Estimated by a model fitted to DFT

Formula	Theory	Remark	W_sep [J m-2]
orthorhombic titanium monosilicide (210)/hexagonal barium nickelate (11-20) interface	ML-predicted r²SCAN+rVV10	this method failed a lab check: work of separation	2.3
P6222 NbGe2(10-10) on F-43m InP(110)	ML-predicted r²SCAN+rVV10	this method failed a lab check: work of separation	1.6